Estimated by a model fitted to DFT

monoclinic HfO2, Sc at a Hf site beside a N atom occupying an O site by ML-predicted HSE06 (remark: shallow levels aren't counted) -> energy of the +2/+1 transition above the valence band top 1.68 eV